Si0.83Al0.17O1.721N0.13 glass by ML-HSE06 (remark: a learned potential made the glass) -> estimated gap with tail states 5.4 eV
Li3VSeS3 (R3m) by ML-HSE06 -> ε_∞ 3.6
Si0.86Ta0.14O1.035N0.69 glass by an ML model of a learned potential -> specific mass 3.5 g cm⁻³
Ba0.5Sr0.5HfO3/Sr0.5Pb0.5SnO3 grown on La0.5Y0.5ScO3(001) by an ML model of a dielectric-dependent hybrid + SOC (remark: this method failed a lab check) -> conduction-band edge of Sr0.5Pb0.5SnO3 above that of Ba0.5Sr0.5HfO3 -1.8 eV
Mg2WMoO6 (#14), Si atom occupying a Mo lattice site (SiMo) by ML-r2SCAN with HSE06 band edges (remark: further charges may be stable) -> (+/0) thermodynamic transition level above the valence band edge 0.8 eV
Sc3SZn3Ga2 (#156) by ML-r2SCAN -> estimated band gap E_g 0.0 eV
HfV2Mo (Immm) by ML-r2SCAN -> bulk modulus 143 GPa
SbFeO3 (#15), (20-1) surface plane by ML-r2SCAN+U -> surface energy per unit area 0.5 J m⁻²
MgV2O6 (C2/m), W on V's site by an ML model of the study of a defect (r2SCAN, against HSE06's band edges) (remark: further charges may be stable) -> mid-gap defect formation energy in the most favourable chemical-potential limit 0.0 eV
Ba5Ag2As2S (#12) by ML-r2SCAN+rVV10 -> estimated band gap E_g 0.7 eV
amorphous S55La37Sr8 oxide by ML-HSE06 (remark: a learned potential made the glass) -> estimated gap with tail states 5.6 eV
MoBSe3 (P-3m1), F on Se's site by ML-DD-RSH-CAM (remark: further charges may be stable) -> (+/0) thermodynamic transition level above the valence band edge 0.6 eV